These calculated values have been blurred a little, so none is exact

At the approximate DFT-HSE06 level, a hafnium–hafnium defect pair (Hf_Al–Hf_Al) in theta-alumina (remark: the host may rearrange around Hf_Al–Hf_Al(-1)) shows a charge-state transition level (−1/0) referenced to the VBM of 5.97 eV.